Estimates from a network trained on simulations for materials that may not exist.

Q: What does ML-r2SCAN meta-GGA give for CaAgCuSiTe4 (space group P-1)?
A: The ε<sub>∞</sub> (r2SCAN) is 9.1.

Task: estimate the ML-r2SCAN+rVV10 result for CuPd(110) on titanium disilicide (001) (C49 type) (remark: this method failed a lab check).
Answer: ideal work of separation (W<sub>sep</sub>) 3.78 J/m^2

Q: What does ML-HSE06 with spin–orbit coupling give for the Hg<sub>0.25</sub>Zn<sub>0.75</sub>Te/Cd<sub>0.3125</sub>Hg<sub>0.6875</sub>Te heterojunction grown on CdTe(001) (remark: this method failed a lab check)?
A: The valence band discontinuity ΔE<sub>v</sub> (positive if higher in Hg<sub>0.25</sub>Zn<sub>0.75</sub>Te) is -0.07 eV.

Q: What does ML-r2SCAN meta-GGA give for amorphous Al<sub>0.44</sub>Mg<sub>0.25</sub>Si<sub>0.21</sub>Ti<sub>0.1</sub>O<sub>1.53</sub> (remark: a learned potential made the glass)?
A: The predicted E<sub>gap</sub> (incl. tail states) is 3.35 eV.

Task: estimate the ML-r2SCAN+rVV10 result for bilayer SnTe2 (remark: this method failed a lab check).
Answer: interfacial work of separation 0.323 J/m^2

Task: estimate the ML-r2SCAN meta-GGA result for La2Mn6Co8WN (space group Fm-3).
Answer: bulk elastic modulus 129 GPa

Q: What does ML-r2SCAN meta-GGA give for amorphous SiO<sub>2</sub>/HfO<sub>2</sub> with a mixed-oxide dipole layer (50% Ga, 50% P) (remark: a learned potential made the glass; this method failed a lab check; the HfO2 is largely crystalline)?
A: The threshold voltage shift is -0.155 V.

Task: estimate the ML-r2SCAN with HSE06 band edges result for the silicon(111)/ScIr interface (remark: this method failed a lab check).
Answer: Schottky barrier height for electrons 0.30 eV

Q: What does ML-r2SCAN meta-GGA give for BaNi<sub>5</sub>Sn<sub>2</sub>Pd<sub>4</sub>Rh (space group I4/mmm, no. 139)?
A: The G is 45.3 GPa.

Task: estimate the ML-r2SCAN meta-GGA result for TlAg<sub>2</sub>Ga<sub>3</sub>Al<sub>4</sub>Se<sub>12</sub> (space group P2<sub>1</sub>, no. 4).
Answer: G 16.6 GPa

Q: What does ML-r2SCAN meta-GGA give for the (001) Pr<sub>2</sub>RhN<sub>3</sub> surface (space group Immm, no. 71)?
A: The electron work function is 2.93 eV.

Q: What does ML-r2SCAN meta-GGA give for a neutral N vacancy in Zr4N3 (space group Pm-3m) (N-rich)?
A: The defect formation enthalpy ΔH<sub>f</sub> is 3.35 eV.